Estimated by a model fitted to DFT

We ran surrogate HSE06 hybrid DFT on the complex formed by bismuth on a lattice site and cobalt at an interstitial site in diamond cubic elemental silicon (Fd-3m) (remark: shallow levels aren't counted) and found that its ε(2+/+) − E_v is 0.71 eV. We ran estimated HSE06 hybrid DFT on the complex formed by a phosphorus atom occupying a nitrogen lattice site and an aluminum vacancy in wurtzite aluminium nitride (remark: shallow levels aren't counted) and found that its ε(4+/3+) − E_v is 0.53 eV.